Estimates, from a fitted model

# ML-estimated temperature of fusion [K]; ML-estimated thermal conductivity [W/(cm K)]; ML-estimated θ_D [K]; ML-estimated bulk modulus [gigapascals]; ML-estimated highest optical phonon frequency [meV]
RbIn₁₁Ag₂Te₁₈ is 985 0.0074 151 24.0 24
CoCl₃ (P6₃/m) is 494 0.0190 220 21.3 48
WI is 1193 0.0284 130 30.2 29
LuGe2 (I4/mmm) is 1432 0.183 278 84 28
AsSi₂ is 1315 0.259 397 55 61
Pd₅C₂ (R3̄m) is 1306 0.210 271 179 85
In₁₀Ag₄Se₁₇ is 1202 0.0125 176 36.6 28
Sc₅Hf₂ is 1716 0.118 283 65 25
AlK₅O₄ is 1209 0.0171 319 42.2 77
MnAlAu₄ is 1112 0.194 176 131 30
F (Cmce) is 75.6 0.0234 153 3.89 140
Ag0.09In5Cu0.91S8 is 1308 0.0278 259 68 44
SmMn12 is 1515 0.0430 395 108 40
Rb₂Na₂WBr₈ is 687 0.0053 127 12.4 29
Cs₂Cu₉Ge₅S₁₇ is 1097 0.0106 285 54 51
Ti₂Ge₃ is 1511 0.136 454 128 40
LuPd₂ (Fd3̄m) is 1867 0.228 245 143 29
Mg₃Ti₂Al is 1201 0.155 435 68 42
MgO₇W₂ is 1232 0.0374 288 37.7 130
Y8Fe is 1276 0.0135 232 43.7 21
Cs3N is 571 0.0077 86.5 10.3 35
K₀.₆₆Cs₀.₃₄Cl is 942 0.0179 187 17.2 19
TaCl3F6 is 332 0.0111 159 10.4 99
Yb₂₆In₉Ru₈ is 1057 0.0128 173 56 22